Estimates, from a fitted model

For each compound: ML-estimated atomic volume [Å³]; ML-estimated polycrystalline bulk modulus [GPa]; ML-estimated Debye temperature [K]
BBiTeO6, 12.5 114 387
Cs2EuBr4, 43 14.0 121
K5Nb21Te23, 27 35.4 175
Sr2LaSbO6, 14.9 127 417
Mn2MgAs2 [P-3m1], 19.9 52 301
Fe3H24C6S4N6, 9.9 17.4 321
Fe2.63Ga0.37O4, 10.4 188 539
Fe2As2H1.96Cl0.04PbO10, 11.5 91 399
Ba2AuOF6, 16.9 43.4 219
ZrTe8Cl6, 31 21.1 159
Cs2Bi8O13, 19.3 32.7 188
GdTa0.94Nb0.06O4 [P2/c], 12.6 165 416
Cs3La0.4Bi0.6Cr3O12, 19.4 28.4 217
LiNiH2C3O7, 9.9 40.6 451
NbPtAl, 16.7 190 330
PtRbTe, 31 35.9 151
VH5C2SCl3O3, 14.1 14.0 247
Ho4MgC2Si4, 18.0 101 393
Pr0.37Ca0.63MnO3, 10.9 173 571
CsGdPdO3, 17.2 77 297
Ba2GdIrO6, 14.9 147 370
TbGaNi, 18.2 92 278
ludwigite-type AlNi2BO5, 8.9 188 687
ZnH2Cl4 [Fd-3m], 19.8 17.6 211
Ce3CaS5, 24 71 292
Mg7As6H4S24, 21 30.5 286
CeAgN, 18.1 98 264
YbSnGe, 23 62 226
K2C3O2, 17.1 27.6 280
CsNaBr2, 35 15.9 154
Ba4ZrP4, 32 39.2 229
BaTeSe2, 30 32.1 185